Approximate values: calculated results with some random noise added.

For F on O's site next to Hf on La's site in hexagonal La2O3 (P-3m1), approximate hybrid DFT (HSE06) gives the E(+2/+1) - E$_{VBM}$ as about 4.02 eV.
Estimated E(+1/0) - E$_{VBM}$ for the Ge vacancy in zinc blende Si$_{0.5}$Ge$_{0.5}$ (ordered mixed crystal) (remark: v_Ge(+1) can rearrange into a lower defect; v_Ge(0) can rearrange into a lower defect; at or just beyond a band edge in HSE06) (approximate DFT (r2SCAN)): 0.14 eV.
Here the E(+2/+1) - E$_{VBM}$ for the complex formed by Sr replacing Hf and Sc replacing Hf in ferroelectric orthorhombic HfO$_2$ (remark: the host may rearrange around Sc_Hf–Sr_Hf(+2); the host may rearrange around Sc_Hf–Sr_Hf(+1)) is given by approximate DFT (r2SCAN) as about -0.64 eV.
For the complex formed by C replacing O and Al replacing Si in alpha-quartz SiO$_2$ (remark: Al_Si–C_O(0) has rearranged away from the named sites; Al_Si–C_O(-1) is lower with its parts further apart), the approximate hybrid DFT (HSE06) E(0/-1) - E$_{VBM}$ is 3.91 eV.
The E(+1/0) - E$_{VBM}$ for the complex formed by Zn replacing Ga and N replacing O in beta-Ga$_2$O$_3$ (remark: N_O–Zn_Ga(+1) is lower with its parts further apart; N_O–Zn_Ga(+1) has rearranged away from the named sites; the host may rearrange around N_O–Zn_Ga(+1)), according to approximate hybrid DFT (HSE06), is about 1.96 eV.
The E(+1/0) - E$_{VBM}$ obtained with approximate hybrid DFT (HSE06) for the complex formed by a N interstitial and a C interstitial in Si-I (remark: at or just beyond a band edge in HSE06) is about 0.12 eV.
For a system consisting of the complex formed by Ga replacing Al and C replacing N in 2H-AlN (remark: C_N–Ga_Al(+5) may not be converged), the approximate DFT (r2SCAN) E(+5/+1) - E$_{VBM}$ is about -0.5 eV.
Our approximate hybrid DFT (HSE06) estimate of the E(+1/0) - E$_{VBM}$ for the complex formed by vanadium replacing Si and antisite Si on the C sublattice in 4H-SiC is 0.98 eV.
Approximate hybrid DFT (HSE06) predicts the E(+2/0) - E$_{VBM}$ for the Si vacancy in zircon-type HfSiO$_4$ (remark: v_Si(+2) can rearrange into a lower defect; the host may rearrange around v_Si(+2); v_Si(0) can rearrange into a lower defect; v_Si can rearrange into a lower defect) to be 0.36 eV.
Modelling the complex formed by a H interstitial and Mn replacing Ga in wurtzite GaN (P6$_3$mc, #186) (remark: at or just beyond a band edge in HSE06) with approximate hybrid DFT (HSE06), one finds that the E(0/-1) - E$_{VBM}$ is 2.8 eV.
Property: E(-2/-4) - E$_{VBM}$; system: the complex formed by the Zr vacancy and Ge replacing Zr in monoclinic ZrO$_2$ (P2$_1$/c, #14) (remark: the host may rearrange around Ge_Zr–v_Zr(-2); Ge_Zr–v_Zr(-4) may not be converged); approximate DFT (r2SCAN) value: about 1.54 eV.
[approximate hybrid DFT (HSE06)] The E(0/-2) - E$_{VBM}$ for the complex formed by Li replacing Al and Ca replacing Al in wurtzite AlN (P6$_3$mc, #186) is about 1.4 eV.
Density functional theory with approximate hybrid DFT (HSE06) puts the E(+2/+1) - E$_{VBM}$ for the complex formed by a H interstitial and N replacing O in α-quartz GeO$_2$ (P3$_1$21, #152) at about 0.3 eV.
